crystal & symmetry & functional & ρλ product along the best axis [×10⁻¹⁶ Ω m²] \\
\hline
Ti3Sr5 & Pmmm & ML-r2SCAN & 42.3 \\
Ba2GePt & Amm2, no. 38 & ML-r2SCAN & 26.5 \\
C3Ga3Nb4Ti2 & C2/c, no. 15 & ML-r2SCAN & 17.8 \\
BaGe2Sb2 & I4/mmm, no. 139 & ML-r²SCAN+rVV10 & 13.2 \\
ordered Sr0.75Ca2.25Zn3Au2 & Cmcm, no. 63 & ML-r2SCAN & 15.1 \\
Zr8Ag & I4/mmm & ML-r2SCAN & 12.0 \\
Mn3Na2Pt4SiTe12 & P321, no. 150 & ML-r²SCAN+rVV10 & 56.4 \\
Ag5Ba4La & P4/mmm, no. 123 & ML-r2SCAN & 14.5 \\
Sb4ScY3 & P4_2/nnm, no. 134 & ML-r2SCAN & 65.3 \\
CaIn2Pt4Zn & R-3m, no. 166 & ML-r2SCAN & 10.0 \\
In8RhYb2 & P4/mmm, no. 123 & ML-r2SCAN & 15.5 \\
Mg5PtGa2 & I4/mcm & ML-r2SCAN & 14.5 \\